Machine-learning estimates, not calculations

Task: estimate the ML-hybrid DFT (HSE06) result for O interstitial migration in 3C-SiC (space group F-43m) (doubly positive).
Answer: migration barrier 3.6 eV

Q: What does estimated DFT (r2SCAN) give for Ba interstitial migration in zinc blende GaP (space group F-43m) (doubly positive)?
A: The migration barrier is 1.48 eV.